A fitted model's guesses for possibly hypothetical materials (not simulated directly)

Q: What does ML-r2SCAN+rVV10 give for Mg2Th5P6Cl2F4 (space group P-1)?
A: The predicted band gap is 0.80 eV.

Q: What does ML-r²SCAN give for Cs7Sc9Co7Si10Ru5 (space group F-43m)?
A: The predicted band gap is 0.00 eV.

Q: What does ML-r²SCAN give for Sr2Ga7Co2Cu3Rh (space group Amm2)?
A: The predicted band gap is 0.00 eV.

Task: estimate the ML-r²SCAN result for Ca4AlSb3O13 (space group R3m).
Answer: predicted band gap 2.43 eV